Estimates for ideal, clean interfaces

- I222 Ag2BaSnSe4(010) on Cmce KO(111): estimated r2SCAN+rVV10 interfacial work of separation 0.28 J/m^2
- cubic BeSe(110) on top of chalcopyrite AgGaTe2(110): estimated r2SCAN+rVV10 interfacial work of separation 0.21 J/m^2
- La(111) on B-ended ReB2(0001) (rhenium diboride structure): estimated r2SCAN+rVV10 (remark: this method has passed no lab check, and failed one on pairs that react) interfacial work of separation 3.51 J/m^2
- α-Ti3SiC2(0001) on top of orthorhombic Nb2B3(010): estimated r2SCAN+rVV10 interfacial work of separation 4.24 J/m^2